Machine-learning estimates (not calculations).

compound  space group  system  theory  remark  result
LuAlMoO<sub>6</sub>  No. 33  -  ML-r2SCAN+U and PBEsol+U  -  static k value 21.2
Ti<sub>4</sub>Os<sub>3</sub>  No. 148  (0001) face  ML-r2SCAN  -  workfunction 3.68 eV
β-Al<sub>1.5</sub>In<sub>0.5</sub>O<sub>3</sub>/β-Al<sub>1.5</sub>Ga<sub>0.5</sub>O<sub>3</sub> interface (substrate: β-In<sub>2</sub>O<sub>3</sub>(010))  -  -  an ML model of a dielectric-dependent hybrid with spin–orbit coupling  this method failed a lab check  valence band offset E<sub>v</sub>(β-Al<sub>1.5</sub>In<sub>0.5</sub>O<sub>3</sub>) − E<sub>v</sub>(β-Al<sub>1.5</sub>Ga<sub>0.5</sub>O<sub>3</sub>) -0.08 eV
La<sub>8</sub>Y<sub>2</sub>Mg  No. 12  -  ML-r2SCAN  -  plasma frequency ω<sub>p</sub> 2.26 eV
Li<sub>2</sub>PbGeS<sub>4</sub>  No. 121  (102) face  ML-r2SCAN  -  γ<sub>surf</sub> 0.41 J m⁻²
yttrium(III) selenide  No. 70  (010) face, from the bulk band edges  ML-r2SCAN  -  IP 5.51 eV
Ba<sub>2</sub>YPtO<sub>6</sub>  No. 225  -  ML-r2SCAN  -  predicted energy band gap 0.00 eV
Na<sub>3</sub>Mg<sub>3</sub>Ge<sub>2</sub>  No. 193  -  ML-r2SCAN  -  predicted energy band gap 0.00 eV
a-Ge–Sc–O–N (28.8 at.% Ge, 9.6 at.% Sc, 40.6 at.% O and 20.9 at.% N)  -  -  ML-r2SCAN  a learned potential made the glass  formation energy -1.85 eV per atom
CoIr<sub>3</sub>  No. 187  migration of the Ir vacancy, path: the easiest  ML-r2SCAN on a learned potential's paths  -  migration barrier 2.06 eV
Sr3MgTaNbO9  P3m1  -  ML-r2SCAN  -  static k value 38.7
Li<sub>8</sub>Sm<sub>4</sub>CdSn<sub>4</sub>Te<sub>3</sub>S<sub>16</sub>  No. 14  -  ML-r2SCAN and r2SCAN+rVV10  -  static k value 14.2
antimony(III) oxyfluoride  No. 14  -  ML-r2SCAN  -  static k value 10.5
La8Sn17Ge8  Pmm2  -  ML-r2SCAN  -  bulk modulus K 58 GPa
Na<sub>6</sub>TaTe<sub>4</sub>Br<sub>3</sub>  No. 146  -  ML-HSE06  -  predicted energy band gap 2.41 eV
amorphous Al42Zr33Ta25 oxide  -  -  ML-r2SCAN with HSE06's shift  a learned potential made the glass; this method failed a lab check  predicted Tauc gap 5.00 eV
interface between Ti<sub>2</sub>In<sub>5</sub> and 6H-SiC(000-1)  -  -  ML-r2SCAN  -  interface energy E<sub>int</sub> 1.47 J m⁻²
a-GeSiAsTeSe (atomic ratio Ge:Si:As:Te:Se = 10:9:45:5:31)  -  -  ML-HSE06  a learned potential made the glass  predicted bandgap energy with band tails omitted 1.89 eV
Ti<sub>2</sub>NbO<sub>5</sub>  No. 2  -  ML-r2SCAN+U  -  bulk modulus K 186 GPa
CaHfSeO<sub>6</sub>  No. 149  (11-22) face, from the bulk band edges  ML-HSE06  -  IP 8.36 eV
Cu3Au(111) on ZrO2(001) (tetragonal zirconia structure)  -  -  ML-r2SCAN+rVV10 with HSE06 band edges  -  Schottky barrier Φ<sub>n</sub> 1.23 eV
a-GeTeSe (atomic ratio Ge:Te:Se = 34:61:5)  -  -  ML-r2SCAN+D3  a learned potential made the glass  formation energy 0.04 eV per atom
NaAuS  No. 70  (010) face, from the bulk band edges  ML-r2SCAN  -  IP 5.17 eV
aluminum fluoride  No. 167  H<sub>i</sub>  ML-r2SCAN with HSE06 band edges  further charges may be stable  charge-state transition level (0/−) referenced to the VBM 7.59 eV